Estimates, from a fitted model

For Zn2SiTe4, the room-temperature ML-estimated linear thermal expansion coefficient is 12.1 10⁻⁶/K.